ML-r²SCANh gives Ra7CaPt8Te8O48 (P312, #149) a formation energy of -1.5 eV per atom. ML-r²SCAN+rVV10 predicts that P-6m2 LiPd(10-10) on I-42d CuGaS2(110) (remark: this method failed a lab check) has a work of separation of 1.6 J/m². an ML model of a dielectric-dependent hybrid + SOC predicts that PbSnO3/KTaO3 on AgTaO3(001) (remark: this method failed a lab check) has a hole barrier from the first layer into the second of 0.7 eV. ML-r²SCAN+rVV10 predicts that NiAl(110) on top of Ho2O2Se(0001) (remark: this method failed a lab check) has a work of separation of 1.1 J/m². ML-r²SCAN predicts that amorphous S66Te26W8 (remark: a learned potential made the glass) has a static dielectric constant of 13. ML-r²SCAN predicts that Rh at infinite dilution in W (Pm-3n, #223) has a heat of solution from its element of 0.0 eV. ML-r²SCAN+rVV10 gives amorphous Al0.8Si0.13B0.07O0.72N0.56 (remark: a learned potential made the glass) a formation energy of -2.3 eV/atom. ML-r²SCAN+U and HSE06 gives LiCoO2 (P4/nmm, #129) a static dielectric constant of 15. ML-r²SCAN+rVV10 predicts that P-3m1 CaMg2Sb2(0001) on Fm-3m BaS(100) (remark: this method failed a lab check) has a work of separation of 0.7 J/m². ML-r²SCAN gives the (010) Ru2Zn2B surface (Cmcm, #63) a work function of 3.7 eV. ML-r²SCAN+rVV10 with HSE06 band edges predicts that Os(0001) bonded to AlPO4(10−12) has an electron barrier of 3.1 eV. ML-HSE06 + SOC gives Al0.4375Ga0.5625As0.75P0.25/GaAs1−xPx (x = 0.0625) grown on GaAs(001) (remark: this method failed a lab check) an electron barrier from the first layer into the second of -0.2 eV.